Surrogate-model predictions

Q: What does surrogate HSE06 hybrid DFT give for a Fe atom occupying a Si lattice site paired with a Na atom occupying a Si lattice site in beta-Si3N4?
A: The binding energy of the complex (energy cost of separating the pair) for EF at the VBM is 0.65 eV.

Task: estimate the surrogate HSE06 hybrid DFT result for a Sc atom occupying a B lattice site paired with a vacant B site in h-BN in P63/mmc, no. 194.
Answer: binding energy of the complex (energy cost of separating the pair) for Sc_B^{0} + Vac_B^{1-} -> (Sc_B-Vac_B)^{1-} 2.24 eV

Q: What does ML-estimated HSE06 hybrid DFT give for Fe on Ga's site next to interstitial O in InGaZnO4 in P2/m (an ordered alloy)?
A: The binding energy of the complex (energy cost of separating the pair) for Fe_Ga^{0} + O_i^{2-} -> (Fe_Ga-O_i)^{2-} is 0.34 eV.

Q: What does surrogate HSE06 hybrid DFT give for a native N interstitial paired with an O interstitial in GaN?
A: The binding energy of the complex (energy cost of separating the pair) for N_i^{1+} + O_i^{0} -> (N_i-O_i)^{1+} is 1.32 eV.

Q: What does ML-predicted HSE06 hybrid DFT give for substitutional Pt paired with a native Si interstitial in Si?
A: The binding energy of the complex (energy cost of separating the pair) for Pt_Si^{0} + Si_i^{1+} -> (Pt_Si-Si_i)^{1+} is 2.32 eV.

Task: estimate the ML-HSE06 hybrid DFT result for Ca on Ga's site next to Mn on Ga's site in beta-Ga2O3 in C2/m.
Answer: binding energy of the complex (energy cost of separating the pair) for Ca_Ga^{1-} + Mn_Ga^{1+} -> (Ca_Ga-Mn_Ga)^{0} 0.61 eV

Q: What does surrogate HSE06 hybrid DFT give for a B atom occupying an In lattice site paired with a native In interstitial in InP?
A: The binding energy of the complex (energy cost of separating the pair) for neutral pair from neutral constituents is 1.04 eV.

Task: estimate the estimated HSE06 hybrid DFT result for a La atom occupying a Ga lattice site paired with a N interstitial in GaAs.
Answer: binding energy of the complex (energy cost of separating the pair) for La_Ga^{0} + N_i^{1-} -> (La_Ga-N_i)^{1-} 0.33 eV

Q: What does ML-estimated HSE06 hybrid DFT give for C on O's site next to interstitial Li in alpha-quartz SiO2 in P3221?
A: The binding energy of the complex (energy cost of separating the pair) for C_O^{2-} + Li_i^{1+} -> (C_O-Li_i)^{1-} is 3.11 eV.

Task: estimate the surrogate HSE06 hybrid DFT result for Al on Zn's site next to interstitial Zn in wurtzite ZnO in P63mc.
Answer: binding energy of the complex (energy cost of separating the pair) for EF at midgap -1.08 eV

Task: estimate the ML-predicted HSE06 hybrid DFT result for B on C's site next to Si on C's site in C in Fd-3m.
Answer: binding energy of the complex (energy cost of separating the pair) for B_C^{1-} + Si_C^{0} + 2 h⁺ -> (B_C-Si_C)^{1+} 0.58 eV

Q: What does surrogate HSE06 hybrid DFT give for a vacant Mg site paired with a Cr interstitial in MgO?
A: The binding energy of the complex (energy cost of separating the pair) for EF at midgap is 3.12 eV.

Q: What does ML-predicted HSE06 hybrid DFT give for Cl on O's site next to Nb on Sn's site in alpha-SnO in P4/nmm?
A: The binding energy of the complex (energy cost of separating the pair) for Cl_O^{1+} + Nb_Sn^{1+} -> (Cl_O-Nb_Sn)^{2+} is -0.27 eV.

Q: What does ML-HSE06 hybrid DFT give for a Sn atom occupying an In lattice site paired with a Te atom occupying an O lattice site in c-In2O3?
A: The binding energy of the complex (energy cost of separating the pair) for Fermi level at the host's own trapped hole's level is -1.84 eV.

Task: estimate the ML-estimated HSE06 hybrid DFT result for a Cu interstitial paired with a K interstitial in α-Al2O3.
Answer: binding energy of the complex (energy cost of separating the pair) for Cu_i^{1-} + K_i^{1-} -> (Cu_i-K_i)^{2-} 0.77 eV

Task: estimate the ML-estimated HSE06 hybrid DFT result for N on O's site next to Ta on Sc's site in cubic Sc2O3 in Ia-3.
Answer: binding energy of the complex (energy cost of separating the pair) for N_O^{4+} + Ta_Sc^{2+} -> (N_O-Ta_Sc)^{6+} -1.88 eV

Task: estimate the surrogate HSE06 hybrid DFT result for a Ge atom occupying a Zr lattice site paired with Zr on the Hf site in ZrHfO4 in Pc, no. 7 (ordered alloy structure).
Answer: binding energy of the complex (energy cost of separating the pair) for Ge_Zr^{1+} + Zr_Hf^{0} -> (Ge_Zr-Zr_Hf)^{1+} 0.1 eV

Q: What does ML-HSE06 hybrid DFT give for Sc on Ti's site next to interstitial Cu in rutile TiO2 in P42/mnm?
A: The binding energy of the complex (energy cost of separating the pair) for Sc_Ti^{1-} + Cu_i^{0} -> (Sc_Ti-Cu_i)^{1-} is 0.13 eV.

Task: estimate the estimated HSE06 hybrid DFT result for a Hf atom occupying a Ge lattice site paired with an I atom occupying an O lattice site in alpha-quartz GeO2 in P3121, no. 152.
Answer: binding energy of the complex (energy cost of separating the pair) for Hf_Ge^{0} + I_O^{2+} -> (Hf_Ge-I_O)^{2+} 0.73 eV

Q: What does ML-predicted HSE06 hybrid DFT give for a F atom occupying a Sb lattice site paired with a Ti atom occupying a Ga lattice site in GaSb?
A: The binding energy of the complex (energy cost of separating the pair) for F_Sb^{2-} + Ti_Ga^{1+} -> (F_Sb-Ti_Ga)^{1-} is 1.1 eV.

Q: What does ML-estimated HSE06 hybrid DFT give for a Mg atom occupying a Si lattice site paired with a vanadium interstitial in 4H-SiC in P63mc, no. 186?
A: The binding energy of the complex (energy cost of separating the pair) for Mg_Si^{0} + vanadium_i^{2+} -> (Mg_Si-vanadium_i)^{2+} is 2.47 eV.

Task: estimate the ML-estimated HSE06 hybrid DFT result for a Mn atom occupying a Cd lattice site paired with a H interstitial in CdTe.
Answer: binding energy of the complex (energy cost of separating the pair) for neutral pair from neutral constituents 1.12 eV

Task: estimate the ML-estimated HSE06 hybrid DFT result for Cd on Hf's site next to Li on Hf's site in monoclinic HfO2 in P21/c.
Answer: binding energy of the complex (energy cost of separating the pair) for neutral pair from neutral constituents 1.05 eV

Task: estimate the estimated HSE06 hybrid DFT result for a B atom occupying a Mo lattice site paired with a La atom occupying a Mo lattice site in molybdenite (MoS2) in P63/mmc, no. 194.
Answer: binding energy of the complex (energy cost of separating the pair) for EF at midgap 0.98 eV

Q: What does ML-estimated HSE06 hybrid DFT give for a Ca atom occupying a Sn lattice site paired with a Mg atom occupying a Sn lattice site in cassiterite (SnO2)?
A: The binding energy of the complex (energy cost of separating the pair) for EF at midgap is 0.55 eV.

Task: estimate the surrogate HSE06 hybrid DFT result for a Nb atom occupying a Ga lattice site paired with a Re atom occupying a Ga lattice site in GaP.
Answer: binding energy of the complex (energy cost of separating the pair) for EF at the CBM 0.2 eV

Q: What does surrogate HSE06 hybrid DFT give for a vacancy of N next to interstitial Be in Si2N2O in Cmc21?
A: The binding energy of the complex (energy cost of separating the pair) for EF at midgap is 4 eV.

Task: estimate the ML-estimated HSE06 hybrid DFT result for a Cr interstitial paired with a H interstitial in AlN.
Answer: binding energy of the complex (energy cost of separating the pair) for EF at the CBM 0.4 eV

Task: estimate the ML-estimated HSE06 hybrid DFT result for Be on Ge's site next to Sb on Si's site in zinc-blende SiGe in F-43m (an ordered alloy).
Answer: binding energy of the complex (energy cost of separating the pair) for EF at the CBM 1.02 eV